Rough figures, taken from calculations and perturbed at random

Task: estimate the approximate HSE06 result for P replacing Si complexed with Sc replacing Si (P_Si–Sc_Si) in 4H-CSi (P63mc, No. 186).
Answer: binding energy (positive if they attract) (P_Si(+1) + Sc_Si(-1) → P_Si–Sc_Si(0)) 0.81 eV

Q: What does approximate HSE06 give for a Si vacancy complexed with F in an interstitial position (Vac_Si–F_i) in diamond cubic Si?
A: The binding energy (positive if they attract) (v_Si(0) + F_i(-1) → v_Si–F_i(-1)) is 2.49 eV.

Q: What does approximate HSE06 give for a vacancy of Hf next to a vacancy of O in HfO2 (Pca21) (remark: v_Hf–v_O(-6) may not be converged; v_Hf(-4) may not be converged; v_Hf can rearrange into a lower defect)?
A: The binding energy (positive if they attract) (Fermi level at the conduction band's bottom) is 0.06 eV.

Q: What does approximate HSE06 give for Al replacing Zr complexed with H in an interstitial position (Al_Zr–H_i) in monoclinic O2Zr?
A: The binding energy (positive if they attract) (Al_Zr(-1) + H_i(-1) → Al_Zr–H_i(-2)) is 0.18 eV.